# Machine-learning estimates for materials that may not exist

Calculations on HfPd2Si (Cmcm, #63) with ML-DFT-r2SCAN yield a plasma frequency of 4.0 eV.
Calculations on HfGaLa4N (Cmcm, #63) with ML-DFT-r2SCAN yield a plasma frequency of 2.2 eV.
Calculations on Hf4Zn4CuPd3PtAu3 (P3m1) with ML-DFT-r2SCAN yield a plasma frequency of 3.7 eV.
Calculations on SrHgAs (P63/mmc) with ML-r2SCAN, from the Fermi surface yield a mean plasma frequency of 0.9 eV.
With ML-DFT-r2SCAN, we obtain for MoLu2La3 (P-3m1, #164) a plasma frequency of 2.7 eV.
With ML-DFT-r2SCAN, we obtain for Ca2GePd3P4 (P-4m2, #115) a plasma frequency of 3.7 eV.
Calculations on Sr8AsMn2N8 (C2/m, #12) with ML-DFT-r2SCAN yield a plasma frequency of 0.7 eV.
Calculations on Ag6CoTa2KP3 (P-1, #2) with ML-DFT-r2SCAN yield a plasma frequency of 2.5 eV.